Learned estimates of DFT results for materials that may not exist (not first-principles results):

NiMoO3 (Pnma), (001) surface by ML-r2SCAN+U+rVV10 → γ_surf 1.61 J m⁻²
YHf14Ti21Si12 (P63/mmc), (10-12) surface by ML-r2SCAN → γ_surf 2.11 J m⁻²
(2 0 -1)-oriented Ca2Sn surface (No. 12) by ML-r2SCAN → γ_surf 0.54 J m⁻²
(0001)-oriented BiInO2 surface (No. 194) by ML-r2SCAN → γ_surf 0.73 J m⁻²
(1 0 0)-oriented BaP4 surface (No. 127) by ML-r2SCAN → γ_surf 0.46 J m⁻²
Dy4P3 (Cmmm), (010) surface by ML-PBEsol → γ_surf 0.97 J m⁻²
CoZnO2 (Pna21), (110) surface by ML-r2SCAN → γ_surf 1.13 J m⁻²
HfPt3 (R-3m), (0001) surface by ML-r2SCAN+rVV10 → γ_surf 2.22 J m⁻²
(0 0 1)-oriented Fe14NiZn surface (No. 123) by ML-r2SCAN → γ_surf 2.13 J m⁻²
(2 0 1)-oriented Ni3CoSe2S2 surface (No. 35) by ML-r2SCAN → γ_surf 0.55 J m⁻²
(1 1 1)-oriented AlGaFe4Sb2S10 surface (No. 4) by ML-r2SCAN → γ_surf 0.41 J m⁻²
(0001)-oriented In3PO6 surface (No. 148) by ML-r2SCAN → γ_surf 0.27 J m⁻²
(2 0 -1)-oriented Tl3Ca4O9 surface (No. 12) by ML-r2SCAN → γ_surf 0.81 J m⁻²
(2 1 3)-oriented GeNi2Zn surface (No. 139) by ML-r2SCAN → γ_surf 1.30 J m⁻²
(0 0 1)-oriented Rb2PuO2Br4 surface (No. 12) by ML-r2SCAN+U → γ_surf 0.10 J m⁻²
(1 1 0)-oriented Mg2Si3Bi6Te11 surface (No. 119) by ML-r2SCAN+D4 → γ_surf 0.28 J m⁻²